At the ML-HSE06 level, CuLaTe$_{2}$ (No. 156) shows a predicted band gap of 1.45 eV.
According to ML-HSE06, Ti$_{3}$H$_{5}$N$_{3}$Se$_{2}$ (No. 33) has a predicted band gap of 1.44 eV.
At the ML-HSE06+SOC level, a ZnO/In$_{x}$Al$_{1-x}$N (x = 0.375) heterostructure, coherently strained to (0001)-oriented Mg$_{0.3125}$Zn$_{0.6875}$O (remark: this method failed a lab check) shows a CBM of the second layer relative to the first layer of 0.01 eV.
At the ML-r²SCAN+rVV10 level, Ca$_{3}$Ti$_{2}$O$_{7}$(100) with a c-BN(110) overlayer (remark: this method failed a lab check) shows a work of separation per unit area of 1.21 J/m2.